Estimates, from a fitted model

Columns: ML-estimated forbidden gap [electronvolts]; ML-estimated rigidity modulus [GPa]
La₁₀S₁₄O: 2.81 32.6
Rb6Mg4Zn3CdSe11: 3.00 13.2
LiGaO1.25S0.75: 4.47 37.6
ZnZrS₃: 2.08 25.7
CdGa3H11I2O18: 3.85 21.4
C0.75Pd0.25O2: 2.35 14.5
Tm₂Tl₁₂Sn₃S₁₅: 1.72 12.6
P-43m Cu3NbS3.35Te0.65: 2.21 26.4
Hg₀.₀₃Zn₀.₉₇Te: 2.04 23.0
hexagonal La₃CuSnS₇ (P6₃, No. 173): 2.33 28.4
monoclinic NaSb₂ (P2₁/c, No. 14): 0.69 10.9
Zn₀.₁Mn₀.₉Ga₂Se₄: 2.53 21.5
Pr₀.₀₇Ca₀.₉₃MnO₃: 1.45 101
PbFe₀.₉₁Mn₀.₀₉O₂: 1.73 27.5
CaBiBrO₂: 3.45 21.6
Na₀.₇₅K₀.₂₅F: 10.65 25.5
LaZnP₀.₉Nb₀.₁O: 1.32 46.5
RbCu₀.₀₅Ag₀.₉₅C₂: 3.68 11.5
cubic Ag₆S₅AsCl (F4̄3m, No. 216): 1.43 11.6
Lu₀.₈₃Gd₀.₁₇PO₄: 8.20 66
In₀.₆₅Ga₀.₃₅P: 1.77 39.3
cubic In₁.₉₉Mo₀.₀₁O₃ (Ia3̄, No. 206): 3.04 64
Ir₀.₅₈Rh₀.₃₆Se₀.₈S₁.₂: 0.80 49.4
Sr2SiSb2O9: 4.35 54
NaInTe3O8: 4.01 23.3
Cu₀.₄₂₅Ag₀.₀₇₅GePb₁.₇₅S₄: 1.58 18.1
FeBiS3: 0.57 21.9
CsLi₂TeS₆: 2.23 11.0
CsCrSb₂S₇: 1.54 12.4
EuTe₄CdSn: 1.22 13.0
Ba₃Bi₂MoO₉: 2.42 33.5
SrAg₂SnS₄: 1.59 15.8